Machine-learning estimates, not calculations

According to estimated r²SCAN+rVV10, Fm3̄m YSb (100) with a P6̄m2 NbN (101̄0) overlayer has a work of separation (WoS) of 1.16 J/m^2. According to estimated r²SCAN+rVV10, P6̄m2 TaN (101̄1) with a C2/m Ni₃Sn₄ (100) overlayer has a work of separation (WoS) of 3.77 J/m^2. According to estimated r²SCAN+rVV10, Mg(0001) on LiAlO2(100) (γ-LiAlO2 structure) (remark: this method failed a lab check: a work of adhesion's change between two substrates) has an interfacial cleavage energy of 0.31 J/m^2. According to estimated r²SCAN+rVV10, P-3m1 Ta2C(01-11) on P42/mnm MgH2(101) (remark: this method failed a lab check: work of separation) has a work of separation (WoS) of 2.11 J/m^2.